Estimates, from a fitted model

compound | ML-estimated thermal conductivity λ [W/(m K)]
AsCoTi: 10.1
InLiGe (space group F-43m, No. 216): 5.5
Ag2TeF8: 0.70
AgCo1.47Sn0.53S4: 1.58
SnCrTe3: 1.20
Si5O4 (space group I4/m, No. 87): 8.3
RbBiAuBr7: 0.310
CuNi1.6Eu0.4S4: 2.21
CdBr: 1.11
In3ErSr4O10: 1.72
Ta2ZnS4: 4.30
Al5Pr3O12: 7.7
AgCsSe: 0.59
NaFe0.78Sn1.22O4: 5.00
NiAlP2: 15.7
RbSbO3: 3.89
Ag5NiY2Yb2F19: 1.26
Ba2As6O17: 2.97
SrSb4Br2O6: 1.08
In0.3Ga0.7Se: 3.32
YS3: 4.08
PdIrC2O2F6: 1.74
Ga2EuGeSe6: 0.86
TaO5: 3.51
Ba0.42Ge0.58Se: 0.79
CeS2O8 (space group Pbca, No. 61): 2.79
Zr2Ru2O7 (space group Fd-3m, No. 227): 5.1
EuLa2O4: 2.03
Sc4Te7Ge6: 2.97
BiLiGe2O6: 1.81
Cr3Sb: 5.8
Ag2HfK2Ge2S6: 0.60